# Approximate values from a learned model for materials that may not exist (not first-principles results)

compound  method  remark  predicted optical band gap (Tauc) [eV]
amorphous Hf36W32La20Bi12 oxide  ML-r²SCAN with HSE06's shift  a learned potential made the glass; this method failed a lab check  4.13
amorphous Si23.3Al14.3O51.2N11.2  ML-r²SCAN with HSE06's shift  a learned potential made the glass; this method failed a lab check  5.82
amorphous Si-B-Pb-O (cation ratio Si:B:Pb = 64:25:11)  ML-r²SCAN with HSE06's shift  a learned potential made the glass; this method failed a lab check  5.60
amorphous Si86Y11Al3 oxynitride with 20% N  ML-r²SCAN with HSE06's shift  a learned potential made the glass; this method failed a lab check  5.48